Within ML-r2SCAN+U, RbV3O(AsO4)(As2O7)2 in Cm is found to have a separation between the lowest conduction band and the next one of the same spin of 0.04 eV. C14H12MnGe2O4S in P-1 was studied in ML-r2SCAN+rVV10, where its separation between the lowest conduction band and the next one of the same spin equals 0.07 eV. Within ML-r2SCAN+U, RbVBP2S8(SH) in P21/c is found to have a separation between the lowest conduction band and the next one of the same spin of 0.00 eV. LaSc7V4Te16 in Cm was studied in ML-r2SCAN, where its separation between the lowest conduction band and the next one of the same spin equals 0.06 eV. Au2CoScO6 in P4mm was studied in ML-r2SCAN+U, where its separation between the lowest conduction band and the next one of the same spin equals 0.16 eV. Ce3PtO6 in C2/m was studied in ML-r2SCAN+U, where its separation between the lowest conduction band and the next one of the same spin equals 0.01 eV. Within ML-r2SCAN+U, Cs3Al2CrO6 in C2/m is found to have a separation between the lowest conduction band and the next one of the same spin of 0.13 eV. Tl2Co2Cl7 in Ama2 was studied in ML-r2SCAN+U, where its separation between the lowest conduction band and the next one of the same spin equals 0.01 eV.